ML-DFT (r2SCAN) predicts that trigonal potassium bismuth double tungstate (space group P-3m1, trigonal) has an electronic dipole polarizability of 23 Å³ per formula unit.
ML-DFT (r2SCAN) gives rhombohedral GaSc3O6 (space group R-3, rhombohedral) an integrated molar absorption coefficient of the strongest IR band of 2335 km/mol.
ML-DFT (r2SCAN) predicts that tetragonal Ir4AuMg5 (space group P4/mmm, tetragonal) has a light transmittance τv of a 10 nm layer of 30 %.
ML-HSE06 + spin-orbit coupling gives the interface of Si with Si0.40625Ge0.53125Sn0.0625, (001) orientation, at the in-plane lattice constant of Si0.5Ge0.5 an estimated energy gap of the second layer of 0.8 eV.
ML-DFT (r2SCAN) predicts that NpV7As2Rh8 (space group I4/mmm) has an electrical resistivity times electron MFP of 21 ×10⁻¹⁶ Ω m².
ML-r2SCAN+rVV10 shifted to the HSE06 gap gives monoclinic Ga2Rb2As2O (space group C2/m, monoclinic) a long-wavelength birefringence of 0.5.
ML-r2SCAN+rVV10 and r2SCAN predicts that trigonal MgAgP2Se6 (space group P-31c, trigonal) has a total infrared intensity of 2363 km/mol.
ML-r2SCAN+U predicts that Rb4MnTl2Fe2F14 (space group P212121) has a B of 35 GPa.
ML-DFT (r2SCAN) gives orthorhombic AlAu10Ba (space group Pmmm, orthorhombic) a smallest principal Drude plasma energy ħω_p of 3.9 eV.
ML-r2SCAN+U gives rhombohedral UGeH6 (space group R-3, rhombohedral) a me* in the ab plane of 2.5 m0.
ML-r2SCAN + spin-orbit coupling gives tetragonal Al4NbCuSe8 (space group P-42m, tetragonal) a CB spin splitting of 0 meV.
ML-r2SCAN+U+rVV10 predicts that monoclinic Tm2Mn4MgO12 (space group C2, monoclinic) (remark: 4f moments left out) has a logarithmic derivative of the magnetic moment with respect to volume of 0.4.
ML-DFT (r2SCAN) predicts that rhombohedral ScNiO2 (space group R-3m, rhombohedral) (temperature: 300 K) has a lattice thermal conductivity of 17 W m-1 K-1.
ML-HSEsol gives rhombohedral GaAlSb2 (space group R3m, rhombohedral) an estimated Eg^dir of 1.0 eV.
ML-DFT (r2SCAN) predicts that SrIn2Sn (space group P4/mmm) has an imaginary part of the interband dielectric function at 2 eV of 15.
ML-r2SCAN+U gives Mg3Ta2O8 (space group Cmce) a pressure coefficient of the band gap dE_g/dP of 35 meV/GPa.